Estimates, from a fitted model

# ML-estimated bandgap [electronvolts]; ML-estimated shear modulus [GPa]; ML-estimated bulk modulus K [GPa]
Sr2La0.15Sm0.85SbO6 | 4.09 66 140
SmMgYRuO6 | 0.96 69 160
Zn2TeSO7 | 4.59 26.6 52
RbNbAg3Te4 | 1.56 8.1 18
K2Bi2WSe5S | 1.13 12.7 23
Al2Tl2SeS3 | 2.54 14.9 32
Zn4PbS6 | 2.35 24.8 50
Ga0.91In0.09Se | 1.98 18.7 34